# Approximate values from a learned model for real and hypothetical materials (not calculations)

ML-HSE06+SOC run on Al0.5625Ga0.4375As0.9375P0.0625/SiGe (Ge content 31.25%) heterojunction, strained to Si0.21875Ge0.78125 (110) (remark: this method failed a lab check) finished: ΔE_v (Al0.5625Ga0.4375As0.9375P0.0625 relative to Si0.6875Ge0.3125) = -0.40 eV
ML-DFT-r2SCAN run on BaGd2Sc2Cl2O6 in R-3c, at 300 K finished: κ_lat without phonon-isotope scattering = 2.64 W/m-K
ML-RPBE run on Ni3GaAlGe(11-24) surface in P-6m2 finished: O adsorption energy (RPBE) = -0.27 eV
ML-r2SCAN with HSE06 band edges run on RbBiO3 in C2/m, Sm atom occupying a Rb lattice site (Sm_Rb) (remark: further charges may be stable; 4f levels left out) finished: (0/+) charge transition level above the VBM = 2.23 eV